These calculated values have been blurred a little, so none is exact.

For vacancy-mediated Al diffusion on the Ga sublattice in gallia (C2/m, #12, β-phase, q = -3) (remark: r2SCAN's barrier changed by -0.31 eV from the smaller supercell to the larger, so it may not be converged in the cell's size), approximate HSE gives the max. ETS over solute jumps as about 2.20 eV.
Here the minimum energy found with respect to the nearest pair for charge 0 and defect–defect distance 4.75 Å for the Y-F pair (YZr–FO) in ordered Hf0.5Zr0.5O2 (Pc, #7, ordered alloy structure) is given by approximate r²SCAN as about 0.07 eV.
Within approximate HSE, the binding energy Eb (neutral defects, energy cost of separating the pair) for the N-F pair (NO–FO) in periclase (magnesium monoxide) comes to 4.6 eV.
The approximate HSE data give the relative energy (As site in bulk-like GaAs vs. main interface site) for Sb in place of As or P at the interface of In0.5Ga0.5P on GaAs(001) (1.56×10¹⁴ per cm²) as -0.01 eV.
Approximate dielectric-dependent hybrid+SOC puts the valence band step from the second layer to the first layer for the LaScO3/KTaO3 heterojunction, strained to LaScO3 (001) at about -0.15 eV.
[approximate HSE06+SOC] The valence band step from the second layer to the first layer for Hg0.4375Zn0.5625Se/MgS0.25Se0.75 on InP(110) is about 1.17 eV.
Result for the O-Zr pair (O_i–Zr_La) in hexagonal lanthanum(III) oxide (P-3m1, #164), approximate r²SCAN level, transition level ε(1−/1+) measured from the VBM: 1.21 eV.
In the case of Sn migration by the vacancy mechanism in Ag (Fm-3m, fcc, on Ag's site, paired with a vacancy of Ag), the E_bind of the vacancy-impurity complex (attractive if > 0) from approximate r²SCAN is 0.17 eV.
